Learned estimates of DFT results for real and hypothetical materials (not first-principles results):

Sn on Sb's site in Sr3Ga3Ge2SbO14 [P321] was studied in ML-DD-RSH-CAM (remark: further charges may be stable), where its charge-state transition level (−/0) referenced to the VBM equals 2.62 eV. Sn3P9IrRh2Pb6 [P63] was studied in ML-DFT-HSE06, where its estimated E_gap equals 0.16 eV. La2PbSiSe5 [No. 63] was studied in ML-DFT-r2SCAN, where its estimated E_gap equals 0.66 eV. Within ML-r²SCAN+rVV10, melt-quenched amorphous SiBC:H (41 at.% Si, 11 at.% B, 21 at.% C and 27 at.% H, mass density 1.902 g cm⁻³) (remark: a learned potential made the glass) is found to have an E of 82 GPa. Within ML-r²SCAN+rVV10 with HSE06 band edges, a Pm-3m CsBr(100)/Pm-3m BaSnO3(100) stack is found to have a valence band step from BaSnO3 to CsBr of -0.13 eV. Within ML-HSE06, on the structure from r²SCAN, Mg3HgS4 [No. 31] is found to have a high-frequency dielectric constant (HSE06) of 4.36. In3Ge2B5Ir6Pd4 [P3m1] was studied in ML-DFT-PBEsol, where its formation enthalpy equals -0.32 eV atom⁻¹. Within an ML model of a dielectric-dependent hybrid + spin-orbit coupling, the BaTiO3/LaAl0.25Ga0.75O3 heterojunction, (001) orientation, at the in-plane lattice constant of BaSn0.75Ti0.25O3 (remark: this method failed a lab check) is found to have a conduction band step from BaTiO3 to LaAl0.25Ga0.75O3 of 2.04 eV. the Cr(110)–1L-BiOBr interface was studied in ML-r²SCAN+rVV10, where its ideal work of separation (unrelaxed) equals 0.90 J m-2. Within ML-r²SCAN with hybrid band edges, the amorphous InO1.29N0.14/1L-MoSe2 interface (remark: a learned potential made the glass; this method failed a lab check) is found to have an electron barrier height of -1.20 eV. Within ML-r²SCAN and PBEsol+U, AgCrHfS4 [No. 10] is found to have an electronic dielectric constant of 10.7. MnAg2Pd2 [No. 87] was studied in ML-DFT-r2SCAN, where its estimated E_gap equals 0.00 eV. a Fm-3m SrF2(110)/Cmc21 Ag2GeS3(100) stack was studied in ML-r²SCAN+rVV10 with HSE06 band edges, where its valence band step from Ag2GeS3 to SrF2 equals -3.45 eV. Within ML-HSE06 + spin-orbit coupling, the HgZnS (Hg fraction 0.5)/InGaAs (In fraction 0.1875) heterojunction, (001) orientation, at the in-plane lattice constant of GaAs (remark: this method failed a lab check) is found to have a valence band step from In0.1875Ga0.8125As to Hg0.5Zn0.5S of -1.05 eV. Within ML-DFT-HSE06, Ho9Hf8Al3Te6S10 [No. 22] (remark: 4f levels left out) is found to have an estimated E_gap of 0.00 eV. the NiSi2(110)–1L-PdSe2 interface was studied in ML-r²SCAN+rVV10, where its ideal work of separation (unrelaxed) equals 1.46 J m-2. Within ML-DFT-r2SCAN, a (0001)-oriented surface of Fe6O [No. 162] is found to have an electron work function of 5.11 eV. Ba2Hf3O8 [No. 14] (temperature: 300) was studied in ML-DFT-r2SCAN, where its average lattice thermal conductivity κ_L at 300 K without isotope scattering (Boltzmann transport equation, r2SCAN) equals 3.5 W/(m·K). a film of ScCu on O-terminated diamond(100) was studied in ML-r²SCAN with HSE06 band edges (remark: this method failed a lab check), where its electron Schottky barrier equals 3.54 eV. Interstitial Pt in ZnO [Fm-3m] was studied in an ML model of the study of a defect (r²SCAN, against HSE06's band edges) (remark: further charges may be stable), where its defect formation energy at mid-gap under the most favorable growth conditions equals 4.98 eV. Within ML-DFT-r2SCAN, a (001)-oriented surface of NbMo2O8 [No. 8] is found to have an electron work function of 6.13 eV. K2NpIr3O12 [No. 5] was studied in ML-DFT-r2SCAN, where its estimated E_gap equals 0.00 eV. Lithium on the calcium site (Li_Ca) in Ca4LaO(BO3)3 [No. 8] was studied in ML-DD-RSH-CAM (remark: further charges may be stable), where its charge-state transition level (−/0) referenced to the VBM equals 2.26 eV. Within an ML model of an optimally tuned hybrid with spin-orbit coupling, SrBe4SnO7 [P63mc] is found to have an estimated E_gap of 7.45 eV.